A fitted model's guesses for real and hypothetical materials (not first-principles results):

The Mn_Ta + Ta_Mn antisite pair in cubic TaMnFe4 (F-43m) (charge: 0) was studied in ML-DFT (r2SCAN), where its energy to exchange two nearby atoms equals 0.3 eV. Within ML-DFT (r2SCAN), the Pt_Al + Al_Pt antisite pair in hexagonal BaPtAl (P63/mmc) (charge: 0) is found to have an energy to exchange two nearby atoms of 1.5 eV.